* R3̄ La₄Ti₃O₁₂(011̄2)/P3₁21 tellurium(101̄0), fit 2: ML-r2SCAN+rVV10 (remark: this method failed a lab check) work of separation 0.51 J/m²
* Ia3̄ lanthanum oxide (110)/I4/mmm Ba₃In₂O₆(001): ML-r2SCAN+rVV10 (remark: this method failed a lab check) work of separation 1.20 J/m²
* Pm3̄m rubidium germanium iodide (110)/P3̄m1 silver subfluoride (101̄0): ML-r2SCAN+rVV10 (remark: this method failed a lab check) work of separation 0.69 J/m²
* Fm3̄m titanium nitride (100)/P4̄m2 AlInAs₂(100) [zincblende (110)]: ML-r2SCAN+rVV10 (remark: this method failed a lab check) work of separation 0.80 J/m²